Output of a DFT surrogate (not first-principles results):

* intermetallic SrRh (space group C2/m): ML-r2SCAN+rVV10 Debye temperature of the mean phonon frequency 215 K
* nickel(IV) oxide (space group Cmce): ML-r2SCAN Debye temperature of the mean phonon frequency 909 K
* NiCoO3 (space group R3c): ML-r2SCAN+U Debye temperature of the mean phonon frequency 792 K
* AsCr4S8 (space group F-43m): ML-r2SCAN Debye temperature of the mean phonon frequency 449 K